| Formula | Symmetry | Case | Theory | Ionization potential (IP) [eV] |
|---|---|---|---|---|
| Sr3TiGa6Si5N16 | I-42m | (102) surface, from the bulk band edges | ML-r2SCAN meta-GGA | 5.04 |
| CaAl4O7(110) | #15 | from the bulk band edges | ML-HSE06 hybrid DFT | 7.15 |
| V2O3(OH)2(20-1) | #12 | from the bulk band edges | ML-r2SCAN+U+rVV10 | 6.51 |
| SbGa2S4(100) | #126 | from the bulk band edges | ML-r2SCAN+rVV10 | 6.64 |
| Cd7Ga7Sb7As2Se10(100) | #60 | from the bulk band edges | ML-r2SCAN+rVV10 | 5.09 |
| MoN2 | P63/mmc | (10-10) surface, from the bulk band edges | ML-r2SCAN meta-GGA | 4.31 |
| Sr2Y4Si9SbO9(10-1) | #14 | from the bulk band edges | ML-r2SCAN meta-GGA | 3.80 |
| SrTeO4(10-2) | #14 | from the bulk band edges | ML-r2SCAN meta-GGA | 6.70 |
| C12H10MgO5Se(11-2) | #15 | from the bulk band edges | ML-HSE06 hybrid DFT | 6.35 |
| NaCuHfS3(010) | #63 | from the bulk band edges | ML-r2SCAN+rVV10 | 3.08 |
| SrAl4Sb2O12 | I4/m | (110) surface, from the bulk band edges | ML-HSE06 hybrid DFT | 7.08 |
| La2Zr2O7(001) | #4 | from the bulk band edges | ML-HSE06 hybrid DFT | 6.96 |
| Sr3NiO4 | P2 | (41-1) surface, from the bulk band edges | ML-r2SCAN+U | 3.49 |
| C16H30CrO4P2(011) | #2 | from the bulk band edges | ML-r2SCAN meta-GGA | 4.22 |
| La4Hf4Ga2MoO20(331) | #216 | from the bulk band edges | ML-r2SCAN meta-GGA | 6.32 |
| Ta5Cu9Ag6S12O8(103) | #59 | from the bulk band edges | ML-r2SCAN meta-GGA | 5.15 |